Estimates, from a fitted model

# ML-estimated θ_D [kelvin]; ML-estimated thermal conductivity λ [W/(m K)]; ML-estimated melting temperature [K]
Eu3Cu6Sn5 | 227, 22.2, 1209
BaZn2O3 | 375, 2.70, 1754
Gd8Ti3O8 | 341, 1.90, 2101
SiB2Au2 | 272, 25.9, 1159
NbInFe | 323, 6.4, 1480
CeHoSe3 [Pnma, orthorhombic] | 229, 0.93, 1831
Gd0.3Y0.7Ni3 [R-3m] | 341, 15.5, 1630
La2InNi9 | 326, 14.5, 1478
MnSi2 (manganese disilicide) | 729, 10.3, 1498
Ba2MgMnO6 | 416, 2.61, 1667
CsSe0.02Te0.98GaP2O10 | 347, 2.46, 1252
Gd2Ta3Mo4 | 269, 18.8, 2024
Y2MnCu0.02Fe0.98O6 | 494, 3.28, 1949
LaFePO0.9F0.1 | 360, 3.44, 1801
NaCs4S4 | 140, 0.454, 797
TiZrNbO3 | 525, 6.1, 2192